Estimated by a model fitted to DFT

Pd₂B(010) with a TaO₂(100) overlayer | ML-r2SCAN+rVV10 | work of separation per unit area: 1 J m-2
R-3m Bi(01-12) on P-3m1 SrMg2Bi2(10-11) | ML-r2SCAN+rVV10 (remark: this method failed a lab check: work of separation) | work of separation per unit area: 0.5 J m-2
ε-GaSe(0001) with a TiAl(101) overlayer | ML-r2SCAN+rVV10 (remark: this method failed a lab check: work of separation) | work of separation per unit area: 0.7 J m-2
Ta₃Al₂C(100) with an YZn(100) overlayer | ML-r2SCAN+rVV10 | work of separation per unit area: 3.6 J m-2
Er(10-10) with an Y₃Ge₄(001) overlayer | ML-r2SCAN+rVV10 | work of separation per unit area: 2.7 J m-2
Pm-3m Ni3Si(111) on Fm-3m ScSb(100) | ML-r2SCAN+rVV10 | work of separation per unit area: 2.2 J m-2
Ba₃As₂O₈(0001) with a PtSe₂(0001) overlayer | ML-r2SCAN+rVV10 (remark: this method failed a lab check: work of separation) | work of separation per unit area: 0.3 J m-2
Tc(0001) with a Ti₃Al(0001) overlayer | ML-r2SCAN+rVV10 | work of separation per unit area: 5.1 J m-2
Ge(111) with a Ta₃N₅(001) overlayer | ML-r2SCAN+rVV10 | work of separation per unit area: 1.4 J m-2
CdTe(111)B with a Pb(111) overlayer | ML-r2SCAN+rVV10 (remark: this method failed a lab check: work of separation) | work of separation per unit area: 0.7 J m-2
LiGa(100) with a Pd(100) overlayer | ML-r2SCAN+rVV10 | work of separation per unit area: 3.6 J m-2
CuMnAs(001) with a Ti(0001) overlayer | ML-r2SCAN+rVV10 | work of separation per unit area: 4.3 J m-2
Pm-3m MgAg(100) on Fm-3m YB12(100) | ML-r2SCAN+rVV10 | work of separation per unit area: 2.4 J m-2
AlB2-type YSi₂(11-20) with a Ta₅Si₃(110) overlayer | ML-r2SCAN+rVV10 | work of separation per unit area: 3.4 J m-2
WN(10-12) with a V₃Ge(110) overlayer | ML-r2SCAN+rVV10 | work of separation per unit area: 5.7 J m-2
RuAl(110) with a Nb₃B₂(100) overlayer | ML-r2SCAN+rVV10 | work of separation per unit area: 4.8 J m-2
Cu(001) on AlN(11−20) (wurtzite structure) | ML-r2SCAN+rVV10 (remark: this method failed its lab check) | interface separation energy: 1.9 J m-2
F-43m SiC(111)B on Fd-3m MgRh2O4(111) | ML-r2SCAN+rVV10 | work of separation per unit area: 3 J m-2
Sm₂O₂S(0001) with a K(111) overlayer | ML-r2SCAN+rVV10 (remark: this method failed a lab check: work of separation) | work of separation per unit area: 0.5 J m-2
Pmmn CrSBr(001) on P-3m1 HfS2(0001) | ML-r2SCAN+rVV10 | work of separation per unit area: 0.2 J m-2
I4/mmm TaNi2(112) on Immm Nb3B4(001) | ML-r2SCAN+rVV10 | work of separation per unit area: 5.6 J m-2
HgCdO₂(11-1) with a SiC(110) (F-43m) overlayer | ML-r2SCAN+rVV10 | work of separation per unit area: 2.6 J m-2
TbHg(111) with a HfN(100) overlayer | ML-r2SCAN+rVV10 | work of separation per unit area: 2.2 J m-2
TaB(111) with a NbRu(110) overlayer | ML-r2SCAN+rVV10 | work of separation per unit area: 5.4 J m-2
InSb(110) with an YAg(110) overlayer | ML-r2SCAN+rVV10 (remark: this method failed a lab check: work of separation) | work of separation per unit area: 1.7 J m-2
Fm-3m Rh(100) on P63/mcm Ti5Si3(0001) | ML-r2SCAN+rVV10 | work of separation per unit area: 5.3 J m-2
Bi₂Se₃(0001) with a Pt(100) overlayer | ML-r2SCAN+rVV10 (remark: this method failed a lab check: work of separation) | work of separation per unit area: 1.5 J m-2
Immm Nb3B4(101) on R-3m PtTe(0001) | ML-r2SCAN+rVV10 | work of separation per unit area: 1.8 J m-2
P6/mmm TiB2(10-12) on Pm-3m BaZrO3(100) | ML-r2SCAN+rVV10 (remark: this method failed a lab check: work of separation) | work of separation per unit area: 2.6 J m-2
ZnGa₂Te₄(100) with a SrMg(100) overlayer | ML-r2SCAN+rVV10 (remark: this method failed a lab check: work of separation) | work of separation per unit area: 1.8 J m-2
Ni(111)/B-ended TiB₂(0001) stack | ML-r2SCAN+rVV10 (remark: this method has passed no lab check, and failed one on pairs that react) | interface separation energy: 5.3 J m-2
AgScO₂(01-12) with a Ti₅Si₄(001) overlayer | ML-r2SCAN+rVV10 (remark: this method failed a lab check: work of separation) | work of separation per unit area: 2.3 J m-2